| Compound | Space group | Functional | Result |
|---|---|---|---|
| triclinic Be6SiGe2O12 | P-1 | ML-r²SCAN, quasi-harmonic to first order | mean linear thermal expansion at 300 K by r2SCAN 3.0 10⁻⁶/K |
| orthorhombic Hf3PtC | Cmcm | ML-r²SCAN, quasi-harmonic to first order | mean linear thermal expansion at 300 K by r2SCAN 7.0 10⁻⁶/K |
| WZnAs2 | P63/mmc | ML-DFT-r2SCAN | mean linear thermal expansion at 300 K 9.4 ppm/K |
| hexagonal Hf4NbN5 | P63/mmc | ML-DFT-r2SCAN | mean linear thermal expansion at 300 K 6.1 ppm/K |
| cubic Sc6Li2C | Fm-3m | ML-r²SCAN, quasi-harmonic to first order | mean linear thermal expansion at 300 K by r2SCAN 12.5 10⁻⁶/K |
| AlZn2Ge2Se4S | P-6m2 | ML-r²SCAN+rVV10, quasi-harmonic to first order | mean linear thermal expansion at 300 K by r2SCAN 9.1 10⁻⁶/K |
| orthorhombic SrSc3In3 | Pmmn | ML-DFT-r2SCAN | mean linear thermal expansion at 300 K 13.6 ppm/K |
| tetragonal HfCr7Ag2Ir2O4 | I4mm | ML-r²SCAN, quasi-harmonic to first order | mean linear thermal expansion at 300 K by r2SCAN 9.4 10⁻⁶/K |
| monoclinic ScHf6N | C2/c | ML-DFT-r2SCAN | mean linear thermal expansion at 300 K 6.7 ppm/K |
| orthorhombic Zn2AlPN4 | Aem2 | ML-DFT-r2SCAN | mean linear thermal expansion at 300 K 4.1 ppm/K |
| rhombohedral Mg2SnO4 | R-3 | ML-DFT-r2SCAN | mean linear thermal expansion at 300 K 2.2 ppm/K |
| cubic ZnPd2Tl | Fm-3m | ML-r²SCAN, quasi-harmonic to first order | mean linear thermal expansion at 300 K by r2SCAN 22.2 10⁻⁶/K |
| rhombohedral Sc2RhZn16 | R3m | ML-r²SCAN, quasi-harmonic to first order | mean linear thermal expansion at 300 K by r2SCAN 17.3 10⁻⁶/K |
| Ti7Si3 | P63mc | ML-r²SCAN, quasi-harmonic to first order | mean linear thermal expansion at 300 K by r2SCAN 7.9 10⁻⁶/K |
| triclinic Cu5AlO4 | P1 | ML-DFT-r2SCAN | mean linear thermal expansion at 300 K 7.6 ppm/K |
| hexagonal CaIr3B2 | P6/mmm | ML-r²SCAN, quasi-harmonic to first order | mean linear thermal expansion at 300 K by r2SCAN 7.5 10⁻⁶/K |
| Th4C2O | C2/m | ML-DFT-r2SCAN | mean linear thermal expansion at 300 K 7.5 ppm/K |
| hexagonal Zr4C2PS | P-6m2 | ML-r²SCAN+rVV10 | mean linear thermal expansion at 300 K 6.9 ppm/K |
| orthorhombic HfCo2 | Cmcm | ML-r²SCAN, quasi-harmonic to first order | mean linear thermal expansion at 300 K by r2SCAN 9.4 10⁻⁶/K |
| OsO | Fm-3m | ML-r²SCAN, quasi-harmonic to first order | mean linear thermal expansion at 300 K by r2SCAN 6.0 10⁻⁶/K |
| triclinic Na3AlO3 | P-1 | ML-r²SCAN, quasi-harmonic to first order | mean linear thermal expansion at 300 K by r2SCAN 18.7 10⁻⁶/K |
| monoclinic Ba2CuPO | P21/m | ML-r²SCAN, quasi-harmonic to first order | mean linear thermal expansion at 300 K by r2SCAN 14.2 10⁻⁶/K |
| cubic Mg3Zr3N | Fd-3m | ML-DFT-r2SCAN | mean linear thermal expansion at 300 K 10.3 ppm/K |
| rhombohedral Ca2Tc3Al | R-3m | ML-r²SCAN, quasi-harmonic to first order | mean linear thermal expansion at 300 K by r2SCAN 9.7 10⁻⁶/K |